ML estimates for real and hypothetical materials:

[ML-r2SCAN] Y3CuSe6 (P-1): electron effective mass including polaronic renormalisation = 0.9 m₀
[ML-r2SCAN+rVV10 and r2SCAN] ScSbTe3 (P2_1/m): electron effective mass including polaronic renormalisation = 0.7 m₀
[ML-r2SCAN] KZn2(AlO3)Cl2 (R32): electron effective mass including polaronic renormalisation = 0.8 m₀
[ML-r2SCAN] Ga2(CN2)3 (R-3c): electron effective mass including polaronic renormalisation = 1.1 m₀